Estimates, from a fitted model

Update: GdAl3SbP3 ML-estimated ionisation energy is 5.39 electron volts.